formula  symmetry  case  theory  remark  (0/+1) level relative to the valence band maximum [eV]
Fr5InTe4  #160  Te vacancy defect  ML-r2SCAN with HSE06 band edges  further charges may be stable  1.07
BeSc2Se4  #227  Se-on-Be antisite  ML-hybrid DFT (HSE06)  further charges may be stable  0.31
YSc3O6  Ia-3  O vacancy  ML-r2SCAN with HSE06 band edges  further charges may be stable  4.12
V2O5  #12  substitutional Cl impurity at the O site  ML-hybrid DFT (HSE06)  further charges may be stable  2.38
Be2Sn2As3P  #5  substitutional Sb impurity at the Sn site  ML-DD-RSH-CAM  further charges may be stable  1.12
chalcopyrite AgAlTe2  -  substitutional Sb impurity at the Te site  ML-r2SCAN+rVV10 with HSE06 band edges  further charges may be stable  0.06
Be20PoS19  I-4  Po on S's site  ML-r2SCAN with HSE06 band edges  further charges may be stable  0.65
Zn2TiO4  P4322  N on O's site  ML-r2SCAN with HSE06 band edges  further charges may be stable  1.19
Cs36CrAg17Bi18  #2  Bi vacancy defect  ML-DD-RSH-CAM  further charges may be stable  1.26
PtFe6C2O9  #62  Fe-on-Pt antisite  ML-DD-RSH-CAM  further charges may be stable  1.34
Rb2AgNbS4  #70  substitutional W impurity at the Nb site  ML-r2SCAN+rVV10 with HSE06 band edges  further charges may be stable  1.84
SrFeAsO  #36  substitutional C impurity at the O site  ML-r2SCAN with HSE06 band edges  further charges may be stable  0.41
Rb3PtO2  Pnnm  O vacancy  ML-DD-RSH-CAM  further charges may be stable  1.63
ZnS  #216  substitutional P impurity at the S site  ML-hybrid DFT (HSE06)  further charges may be stable  0.41
Sr2Bi2O5  #11  substitutional F impurity at the O site  ML-hybrid DFT (HSE06)  further charges may be stable  2.78
MnO  #186  substitutional As impurity at the O site  ML-r2SCAN with HSE06 band edges  further charges may be stable  0.82
K2Na4Be2O5  P42/mnm  Ba on K's site  ML-hybrid DFT (HSE06)  further charges may be stable  4.02
BeCdSe2  #115  substitutional Cu impurity at the Be site  ML-r2SCAN+rVV10 with HSE06 band edges  further charges may be stable  0.13
HgRh2Se4  #227  substitutional F impurity at the Se site  ML-r2SCAN with HSE06 band edges  further charges may be stable  0.90
SbB2O4F  #145  H interstitial defect  ML-hybrid DFT (HSE06)  further charges may be stable  3.61
LaInTe2  #141  Te-on-In antisite  ML-DD-RSH-CAM  further charges may be stable  0.13
K2LiAlP2  #72  P-on-Li antisite  ML-hybrid DFT (HSE06)  further charges may be stable  1.07
ZnTaNbO6  #24  substitutional C impurity at the O site  ML-r2SCAN with HSE06 band edges  further charges may be stable  3.09
Ac5Ge18S4N21O8  #12  substitutional Zr impurity at the Ac site  ML-hybrid DFT (HSE06)  further charges may be stable  2.67